Compound	Theory	Remark	Density ρ [g cm⁻³]
a-Ge0.4Zr0.38Ta0.22O2.11	ML-r²SCAN+rVV10	a learned potential made the glass	5.4